ML-r2SCAN+rVV10 with HSE06 band edges predicts that Pm-3m ErMg(100) on P-3m1 CaCd2P2(0001) (remark: this method failed a lab check; 4f levels left out) has an electron barrier of 0.57 eV. ML-r2SCAN with HSE06 band edges gives V2C on CdZnTe2(001) (remark: this method failed a lab check) an electron barrier of 0.71 eV.